ML-DFT-r2SCAN gives Ba$_6$In$_3$SnPt$_3$Au$_{10}$ (C2/m) a shear modulus of 17.7 GPa.
ML-DFT (LDA) gives Mg3Bi3Pt10 (P-4m2) a shear modulus of 51 GPa.